Surrogate-model predictions

estimated r2SCAN meta-GGA run on SiO2 in P3221, As migration by the interstitial mechanism, α-quartz, charge +3 finished: migration barrier = 0.6 eV
estimated r2SCAN meta-GGA run on ZrO2 in P21/c, Ta migration by the interstitial mechanism, monoclinic, charge +3 finished: migration barrier = 2.45 eV
ML-predicted HSE06 hybrid DFT run on SiC in P63mc, Sn migration by the vacancy mechanism, 4H, on C's site, paired with a vacancy of C, charge -2 finished: migration barrier = 4.67 eV
surrogate r2SCAN meta-GGA run on diamond-cubic carbon, interstitial oxygen diffusion, neutral finished: migration barrier = 3.55 eV
ML-HSE06 hybrid DFT run on zincblende indium monophosphide, interstitial sulfur diffusion, +2 charge state finished: migration barrier = 1.39 eV
surrogate r2SCAN meta-GGA run on zincblende gallium monoarsenide, phosphorus–vacancy pair moving on the arsenic sublattice, -2 charge state finished: migration barrier = 2.54 eV
surrogate r2SCAN meta-GGA run on fluorite-type calcium difluoride, interstitial gold diffusion, -1 charge state finished: migration barrier = 0.98 eV
ML-estimated r2SCAN meta-GGA run on zincblende aluminium arsenide, interstitial tellurium diffusion, neutral finished: migration barrier = 1.16 eV